According to ML-r²SCAN, Ni3ZnUSb3 in R3m, rhombohedral has a formation enthalpy of -0.36 eV per atom.

According to ML-HSE06+D3, Pb2Sb2S4Se in P-3m1, trigonal has a formation enthalpy of -0.40 eV per atom.

According to ML-HSE, V2Si4NiPb2O18 in Cmcm, orthorhombic has a formation enthalpy of -2.13 eV per atom.

According to ML-r²SCAN, In4Cu12Ir7Rh in P321 has a formation enthalpy of -0.01 eV per atom.